| formula | symmetry | system | method | result |
|---|---|---|---|---|
| La3YNi6Au2Se8 | I-42m, No. 121 | - | ML-r2SCAN+rVV10 | transverse sound velocity 2.05 km s⁻¹ |
| CuSe2Ga8 | P4/mmm, No. 123 | - | ML-DFT-r2SCAN | elastic constant C11 89 GPa |
| Pt4GaAl | Cmcm, No. 63 | - | ML-DFT-r2SCAN | Re εr at 633 nm wavelength -1.3 |
| Y4Pd3Ag | Pmm2 | - | ML-DFT-r2SCAN | interband contribution to ε2 at 0.5 eV 58 |
| gallium trichloride | Pnma, No. 62 | - | ML-r2SCAN+rVV10 | electron density-of-states effective mass 0.66 m₀ |
| YBiGeO5 | P-1 | - | ML-DFT-r2SCAN | c-axis hole mass mh,c 1.46 m₀ |
| BaCuCrF7 | C2, No. 5 | - | ML-r2SCAN+U shifted to the HSE06 gap | refractive index in the long-wavelength limit 1.536 |
| Mn3SiO8 | R-3m, No. 166 | - | ML-r2SCAN+U+rVV10 | predicted volume deformation potential of the band gap aV -1.25 eV |
| BaNb7O9(001)/HgCdTe2(001) [zincblende (100)] interface | - | - | ML-r2SCAN+rVV10 | d_min (film–substrate) 2.93 Å |
| KYZr2Te6 | I-4, No. 82 | - | ML-DFT-r2SCAN | elastic modulus (E) 25.6 GPa |
| BiAuO3 | Pbcm, No. 57 | at 300 kelvin | ML-DFT-r2SCAN | c-axis lattice thermal conductivity 2.22 W/mK |
| GdNiGa4 | Pmmm, No. 47 | - | ML-DFT-r2SCAN | highest spin moment in any atom-centred sphere 7.13 μB |
| Ta3MoTeS7 | R3m, No. 160 | - | ML-r2SCAN+rVV10 | longitudinal speed of sound 3.71 km s⁻¹ |
| TiCoRhPd | F-43m | - | ML-DFT-r2SCAN | root-mean-square Fermi velocity 4.18 ×10⁵ m/s |
| NGeSr | P63mc, No. 186 | - | ML-r2SCAN+rVV10 | interband contribution to ε2 at 1.25 eV 2.63 |
| Ca5ScPt6 | P2/m, No. 10 | - | ML-DFT-r2SCAN | predicted Eg (with SOC) 0.00 eV |